{"formula": "interface of In0.0625Al0.6875Ga0.25N with In0.25Al0.625Ga0.125N, coherently strained to (0001)-oriented AlN", "xc": "ML-HSE06 with spin–orbit coupling", "remark": "this method failed a lab check", "electron barrier from the first layer into the second [eV]": -0.72}
{"formula": "TlInS2(10-10) (P6_3/mmc)/BN(0001) (P6_3/mmc) heterointerface", "xc": "ML-r2SCAN+rVV10 with HSE06 band edges", "valence offset (film less substrate) [eV]": 1.37}
{"formula": "GaZr2(110)", "sg": "I4/mcm, No. 140", "xc": "ML-r²SCAN", "surface energy [J/m²]": 2.02}
{"formula": "β-Al1.25In0.25Ga0.5O3/β-Al0.75Ga1.25O3 on β-Al1.25In0.5Ga0.25O3(001)", "xc": "an ML model of a dielectric-dependent hybrid with spin–orbit coupling", "remark": "this method failed a lab check", "hole barrier from the first layer into the second [eV]": -0.18}